Surrogate-model predictions

surrogate r2SCAN+rVV10 gives the cubic ScPt (110)/cubic HoTl (111) interface a work of separation of 2.26 J/m².
surrogate r2SCAN+rVV10 predicts that the tetragonal CuMnAs (001)/orthorhombic Y₄C₅ (010) interface has a work of separation of 2.59 J/m².
surrogate r2SCAN+rVV10 predicts that the cubic TiN (100)/antiferroelectric PbZrO₃ (011) interface (remark: this method failed a lab check: work of separation) has a work of separation of 1 J/m².
surrogate r2SCAN+rVV10 predicts that the orthorhombic Cu₃Sn (021)/hexagonal Nb₄AlC₃ (0001) interface has a work of separation of 3.58 J/m².
surrogate r2SCAN+rVV10 gives the body-centered cubic Mo (100)/cubic AuZn (100) interface a work of separation of 4.54 J/m².
surrogate r2SCAN+rVV10 gives the cubic YbHg (110)/chalcopyrite CuInTe₂ (110) interface (remark: this method failed a lab check: work of separation) a work of separation of 1.47 J/m².
surrogate r2SCAN+rVV10 predicts that the hexagonal MgTe (101̄0)/rhombohedral ScBO₃ (101̄4) interface has a work of separation of 0.95 J/m².
surrogate r2SCAN+rVV10 gives I-42m Cu2ZnGeSe4(001) on I-42d CuBS2(110) a work of separation of 0.39 J/m².